crystal  theory  remark  result
In0.125Al0.125Ga0.75As0.625P0.375/GaAs on GaAs(001)  ML-HSE06 + SOC  this method failed a lab check  conduction band discontinuity ΔE<sub>c</sub> (positive if higher in GaAs) -0.17 eV
InAs/GaAs0.875Sb0.125 on InP(001)  ML-HSE06 + SOC  this method failed a lab check  conduction band discontinuity ΔE<sub>c</sub> (positive if higher in GaAs<sub>0.875</sub>Sb<sub>0.125</sub>) 0.35 eV
GaAs<sub>0.9375</sub>P<sub>0.0625</sub>/GaAs heterojunction, coherently strained to (110)-oriented Al<sub>0.3125</sub>Ga<sub>0.6875</sub>P  ML-HSE06 + SOC  this method failed a lab check  conduction band discontinuity ΔE<sub>c</sub> (positive if higher in GaAs) -0.03 eV
Si<sub>0.90625</sub>Sn<sub>0.09375</sub>/In<sub>0.3125</sub>Al<sub>0.4375</sub>Ga<sub>0.25</sub>As heterojunction, coherently strained to (001)-oriented Si<sub>0.5</sub>Ge<sub>0.5</sub>  ML-HSE06 + SOC  this method failed a lab check  conduction band discontinuity ΔE<sub>c</sub> (positive if higher in In<sub>0.3125</sub>Al<sub>0.4375</sub>Ga<sub>0.25</sub>As) 0.40 eV
In<sub>0.375</sub>Ga<sub>0.625</sub>As<sub>0.8125</sub>Sb<sub>0.1875</sub>/InP<sub>0.625</sub>Sb<sub>0.375</sub> heterojunction, coherently strained to (001)-oriented GaSb  ML-HSE06 + SOC  this method failed a lab check  conduction band discontinuity ΔE<sub>c</sub> (positive if higher in InP<sub>0.625</sub>Sb<sub>0.375</sub>) 0.30 eV
In<sub>0.125</sub>Ga<sub>0.875</sub>As<sub>0.6875</sub>P<sub>0.3125</sub>/Hg<sub>0.0625</sub>Cd<sub>0.3125</sub>Mg<sub>0.625</sub>S heterojunction, coherently strained to (001)-oriented AlAs<sub>0.75</sub>P<sub>0.25</sub>  ML-HSE06 + SOC  this method failed a lab check  conduction band discontinuity ΔE<sub>c</sub> (positive if higher in Hg<sub>0.0625</sub>Cd<sub>0.3125</sub>Mg<sub>0.625</sub>S) -0.14 eV
Si<sub>0.875</sub>Sn<sub>0.125</sub>/Si<sub>0.9375</sub>Sn<sub>0.0625</sub> heterojunction, coherently strained to (001)-oriented Si<sub>0.6875</sub>Ge<sub>0.3125</sub>  ML-HSE06 + SOC  this method failed a lab check  conduction band discontinuity ΔE<sub>c</sub> (positive if higher in Si<sub>0.9375</sub>Sn<sub>0.0625</sub>) -0.04 eV
Hg<sub>0.0625</sub>Zn<sub>0.3125</sub>Mg<sub>0.625</sub>S/In<sub>0.4375</sub>Al<sub>0.4375</sub>Ga<sub>0.125</sub>As<sub>0.3125</sub>P<sub>0.6875</sub> heterojunction, coherently strained to (110)-oriented GaAs  ML-HSE06 + SOC  this method failed a lab check  conduction band discontinuity ΔE<sub>c</sub> (positive if higher in In<sub>0.4375</sub>Al<sub>0.4375</sub>Ga<sub>0.125</sub>As<sub>0.3125</sub>P<sub>0.6875</sub>) 0.11 eV
CdSe<sub>0.3125</sub>Te<sub>0.6875</sub>/CdTe heterojunction, coherently strained to (110)-oriented CdSe<sub>0.6875</sub>Te<sub>0.3125</sub>  ML-HSE06 + SOC  this method failed a lab check  conduction band discontinuity ΔE<sub>c</sub> (positive if higher in CdTe) 0.38 eV
GaN/Mg<sub>0.375</sub>Zn<sub>0.625</sub>O heterojunction, coherently strained to (0001)-oriented GaN  ML-HSE06 + SOC  this method failed a lab check  conduction band discontinuity ΔE<sub>c</sub> (positive if higher in Mg<sub>0.375</sub>Zn<sub>0.625</sub>O) 0.14 eV
In<sub>0.3125</sub>Ga<sub>0.6875</sub>As/GaAs<sub>0.875</sub>Sb<sub>0.125</sub> heterojunction, coherently strained to (001)-oriented InP  ML-HSE06 + SOC  this method failed a lab check  conduction band discontinuity ΔE<sub>c</sub> (positive if higher in GaAs<sub>0.875</sub>Sb<sub>0.125</sub>) 0.16 eV
In<sub>0.5625</sub>Al<sub>0.3125</sub>Ga<sub>0.125</sub>As/In<sub>0.3125</sub>Al<sub>0.6875</sub>As heterojunction, coherently strained to (001)-oriented InP  ML-HSE06 + SOC  this method failed a lab check  conduction band discontinuity ΔE<sub>c</sub> (positive if higher in In<sub>0.3125</sub>Al<sub>0.6875</sub>As) 0.51 eV
Si<sub>0.03125</sub>Ge<sub>0.96875</sub>/Si<sub>0.6875</sub>Ge<sub>0.3125</sub> heterojunction, coherently strained to (001)-oriented Si<sub>0.21875</sub>Ge<sub>0.78125</sub>  ML-HSE06 + SOC  this method failed a lab check  conduction band discontinuity ΔE<sub>c</sub> (positive if higher in Si<sub>0.6875</sub>Ge<sub>0.3125</sub>) -0.49 eV
Hg<sub>0.4375</sub>Cd<sub>0.1875</sub>Mg<sub>0.375</sub>Te/MgSe heterojunction, coherently strained to (001)-oriented InP  ML-HSE06 + SOC  this method failed a lab check  conduction band discontinuity ΔE<sub>c</sub> (positive if higher in MgSe) 0.71 eV
Cd<sub>0.1875</sub>Mg<sub>0.8125</sub>S/AlP<sub>0.375</sub>Sb<sub>0.625</sub> heterojunction, coherently strained to (001)-oriented Ge  ML-HSE06 + SOC  this method failed a lab check  conduction band discontinuity ΔE<sub>c</sub> (positive if higher in AlP<sub>0.375</sub>Sb<sub>0.625</sub>) -0.07 eV
In<sub>0.625</sub>Al<sub>0.375</sub>Sb/In<sub>0.1875</sub>Al<sub>0.8125</sub>Sb heterojunction, coherently strained to (001)-oriented In<sub>0.75</sub>Al<sub>0.25</sub>Sb  ML-HSE06 + SOC  this method failed a lab check  conduction band discontinuity ΔE<sub>c</sub> (positive if higher in In<sub>0.1875</sub>Al<sub>0.8125</sub>Sb) 0.33 eV